Estimates, from a fitted model

For each compound: ML-estimated band gap [electron volts]; ML-estimated enthalpy of formation [eV/atom]; ML-estimated melting point [K]
Na2Sn(AsS3)2 = 1.90 -0.62 750
Cs2As4S7 = 2.29 -0.56 680
La₀.₈₈₂Nd₀.₀₉₈FeO₃ = 2.17 -2.85 2000
K₄(ZrTe₅)₃ = 0.89 -0.85 1100
Br1.25I0.75Pb (Pnma) = 3.10 -0.82 650
In2.5Cu0.5Se1.5 = 0.65 -0.37 800
La₀.₁₅Y₀.₈₅H₃ = 2.46 -0.62 1300
CsEu₃GeO₇ = 3.36 -2.94 1900
SrFeSbO = 0.25 -1.55 1500
Ba₆Al₄B₁₃.₉La₀.₁O₃₃ = 4.49 -3.02 1400
Li₂La₂ZnSe₅ = 2.18 -1.73 1400
La0.03AlGa0.97Te2 = 1.52 -0.53 1000
AsSeCl = 2.19 -0.42 490
ordered Rb₀.₇₅Na₂.₂₅PS₄ = 3.64 -1.12 970
Ba₁.₆Tl₀.₄SiS₃ = 3.01 -1.68 1500
Bi₃GaTe₄ = 0.19 -0.26 810
YCs(PSe₃)₂ = 2.29 -0.97 1100
Cs₄Ni₀.₃Sn₀.₇Pb₃I₁₂ = 1.45 -1.06 780
La₀.₉Ce₀.₁P₃O₉ = 7.69 -2.87 1200
Dy₃InO₆ = 4.40 -3.41 2500
Ca₂VO₇As₀.₆₄P₀.₃₆ = 3.48 -2.79 1400
ordered CeAsSe₁.₅S₁.₅ = 1.37 -1.27 1200
V₀.₉₄P₀.₀₆O₂ = 0.84 -2.50 1600
EuFe2BiO6 = 1.89 -2.06 1500
NaAu₀.₀₅Ga₀.₉₅Cr₂O₈ = 2.12 -1.82 990
AlZn2AgS4 = 3.25 -0.98 1500
Mn₀.₈Zn₀.₂CO₂ = 3.69 -1.51 1200
ErAlZn5Te8 = 1.69 -0.72 1300
Ba₂Cu(ClO)₂ = 2.08 -2.42 1300
Zn₀.₉₈Co₀.₀₂O₂ = 3.85 -1.06 1200
BaGdO₃ = 3.54 -3.22 2200
Ba2Mg0.9Zn0.1Ge2O7 = 5.24 -2.70 1800